Surrogate-model predictions

film of hexagonal NbN(10-11) on monoclinic PbTi<sub>3</sub>O<sub>7</sub>(100) by ML-r²SCAN+rVV10 (remark: this method failed a lab check: work of separation) → work of separation 2.15 J/m²
K(110) coating on β-YF3-type YF<sub>3</sub>(111) by ML-r²SCAN+rVV10 (remark: this method failed a lab check: a work of adhesion's change between two substrates) → work of separation 0.51 J/m²
Sr(001) coating on W-terminated tungsten carbide-type WC(0001) by ML-r²SCAN+rVV10 (remark: this method has passed no lab check, and failed one on pairs that react) → work of separation 1.83 J/m²
Pa-3 PdAs2(100) on Fm-3m SnF3(100) by ML-r²SCAN+rVV10 (remark: this method failed a lab check: work of separation) → work of separation 0.46 J/m²